| Formula | Space group | Theory | Result |
|---|---|---|---|
| Au₂RhTi | Pmma | ML-DFT-r2SCAN | unscreened plasma energy of free electrons 3.96 eV |
| Al2Fe4As3P3O24 | R3m | ML-r2SCAN+U | vibrational free energy (1000 K) -156 meV/atom |
| Ge₄Hf₂MnN₉ | P3m1 | ML-DFT-r2SCAN | lead of parallel spins over the best other order -8 meV per magnetic atom |
| LaSc₂Y₃ | P4/mmm | ML-DFT-r2SCAN | plasmonic quality −ε1/ε2 at 633 nm 0.25 |